According to ML-r²SCAN, tetragonal Mn2InAg3 [P4/mmm] has an inverse volume compressibility of 89 GPa.